non-crystalline Fe59Si20Zr11Ta10 | ML-r²SCAN (remark: a learned potential made the glass; the modulus is about 15% above a fully relaxed glass's) | Young's modulus 147 GPa